- YMg$_{2}$TaO$_{6}$ [Pc], one magnesium and one yttrium atom with their lattice sites swapped, charge: 0: ML-DFT (r2SCAN) formation energy of a close antisite pair 1.21 eV
- K$_{3}$Nb(O$_{2}$)$_{4}$ (potassium tetraperoxoniobate) [I$\bar{4}$2m]: ML-hybrid DFT (HSE06) electronic part of the relative permittivity (ε$_{el}$) 2.58